Approximate values from a learned model (not simulated directly)

With ML-r2SCAN+rVV10, we obtain for 2L-CuTaP2Se6 (SG 148) (remark: this method failed a lab check) a work of adhesion (Wad) of 0.284 J m⁻².

Calculations on bilayer TaMnTe3 with ML-r2SCAN+rVV10 (remark: this method failed a lab check) yield a work of adhesion (Wad) of 0.327 J m⁻².